Estimates, from a fitted model

For each compound: ML-estimated bulk modulus [GPa]; ML-estimated atomic volume [Å³]; ML-estimated Young's modulus [GPa]; ML-estimated T_m [K]; ML-estimated formation enthalpy [eV/at.]
HPb, 23.2, 19.8, 24.6, 410, 0.23
FeH2NO5, 35.7, 10.0, 50, 590, -0.9
LuN0.95O0.05, 203, 13.3, 346, 3100, -2.1
Cr2KO4, 101, 12.6, 114, 1800, -2.2
N2O7Pd, 21.4, 12.9, 34.7, 510, -0.27
Rb2Sn0.05Te0.95Br6, 14.8, 35, 18.0, 940, -1.2
LaSnPt0.8Pd0.2, 99, 23, 113, 1800, -1.1
KO4PrTi, 106, 14.0, 148, 1800, -3.3
CdSe0.24S0.76, 59, 26, 47.6, 1600, -0.77
B2Se, 87, 12.6, 179, 1700, -0.23
Fe1.21Mg0.79SiO4 (Fd-3m), 186, 9.8, 214, 1700, -2.6
Ta0.1W0.9B, 358, 10.4, 536, 3000, -0.42
F11Sm3Zn, 89, 13.0, 98, 1300, -4.0
DyLaS3, 78, 24, 88, 1900, -2.4
Eu2H2O17Se2Te3, 60, 13.4, 75, 1000, -1.6
Be3Al1.99Cr0.01Si6O18, 179, 11.8, 206, 1900, -3.2
CdSiSb2, 56, 29, 64, 820, -0.03
Bi2CaCd2, 41.2, 30, 42.7, 850, -0.39
Al0.25Mn0.75Rh, 176, 13.9, 211, 1800, -0.55
Mg0.8Ti1.04Cu1.12O4, 146, 10.5, 184, 1700, -2.5
Al2CCr3, 163, 11.7, 213, 1600, -0.18
NaPO2, 35.8, 13.8, 49.0, 820, -2.2
CaH8Hg3S8, 21.6, 17.6, 24.5, 650, -0.37
Ca2O6ReTm, 153, 12.7, 180, 2100, -3.0